| Compound | Space group | Theory | Shear modulus [GPa] |
|---|---|---|---|
| MgZnSb4 | F222 | ML-r2SCAN meta-GGA | 17.9 |
| lead tantalum oxide (Pb3Ta2O8) | C2/c | ML-r²SCAN+U | 31.1 |